{"formula": "HfO2", "sg": "Pbca", "case": "Ag on Hf's site", "xc": "ML-HSE06 hybrid DFT", "remark": "further charges may be stable", "(+/0) defect level above the top of the valence band [eV]": 0.7}
{"formula": "Au6 Mn1 Zn1", "sg": "P2/c", "xc": "ML-r2SCAN meta-GGA", "enthalpy of formation [eV per atom]": -0.2}
{"formula": "Ge2 Mg3 Na3 Sb4", "sg": "P1̄", "xc": "ML-r2SCAN meta-GGA", "high-frequency dielectric constant ε∞": 11}
{"formula": "Mg2 N8 Sb4 Sr1 Ta6", "sg": "P2₁/c", "case": "(001) slab", "xc": "ML-DFT-LDA", "specific surface energy [J/m^2]": 0.4}
{"formula": "NaSbO3/K0.5Ag0.5NbO3 on BaTiO3(001)", "xc": "an ML model of a dielectric-dependent hybrid+SOC", "remark": "this method failed a lab check", "VBO (first layer − the second layer) [eV]": -0.9}
{"formula": "Br5 Ce1 Cl1 Rb2", "sg": "I4mm", "xc": "ML-r2SCAN+rVV10", "predicted band gap [eV]": 1.4}
{"formula": "Cu5 Na2 Ni2 O10", "sg": "Fd3̄m", "case": "neutral Cu vacancy, Cu-rich limit", "xc": "ML-r2SCAN+U", "ΔEf [eV]": 4.1}
{"formula": "Ta(110) deposited on LiCl(110)", "xc": "ML-r2SCAN+rVV10 with HSE06 band edges", "n-type barrier height [eV]": 3.0}
{"formula": "La3 Mn1 Si5", "sg": "P6̄2c", "case": "neutral Mn vacancy, Mn-rich limit", "xc": "ML-r2SCAN meta-GGA", "ΔEf [eV]": 0.5}
{"formula": "HfS3", "sg": "Cmcm", "case": "N on S's site, in the growth that favours it most", "xc": "ML-r2SCAN+rVV10 with HSE06 band edges", "remark": "further charges may be stable", "E_form (EF at midgap) [eV]": 2.6}
{"formula": "O1 Se3 Sr4", "sg": "R3m", "case": "neutral Se vacancy, Se-rich limit", "xc": "ML-r2SCAN+rVV10", "ΔEf [eV]": 5.0}
{"formula": "Au1 Br3 Fr1", "sg": "I4/mmm", "xc": "ML-r2SCAN+rVV10", "electron band mass [m_0]": 0.17}
{"formula": "Au2Zn2P", "sg": "I4/mmm", "xc": "ML-r2SCAN meta-GGA", "incompressibility [GPa]": 106}
{"formula": "Ir8O3N2", "sg": "R-3m", "case": "(01-15) surface", "xc": "ML-r2SCAN meta-GGA", "specific surface energy [J/m^2]": 1.6}
{"formula": "NbS₂ contact to 1L MoSi₂N₄", "xc": "ML-r2SCAN+rVV10", "work of separation without relaxation [J/m^2]": 0.3}
{"formula": "SrMoB3", "sg": "R3m", "case": "Sr and Mo on each other's sites, charge: 0", "xc": "ML-r2SCAN meta-GGA", "formation energy of a close antisite pair [eV]": 5.0}